Crystal & Symmetry & Theory & HSE06 electronic dielectric constant \\
\hline
SnTiBa$_{4}$ & P$\bar{1}$ & ML-HSE06, on the structure from r²SCANh & 13 \\